Machine-learning estimates, not calculations

wurtzite AlN [P63mc], Fe on Al's site next to In on Al's site by ML-estimated HSE06 -> energy released by the reaction Fe_Al(+1) + In_Al(0) → Fe_Al–In_Al(+1) 0.04 eV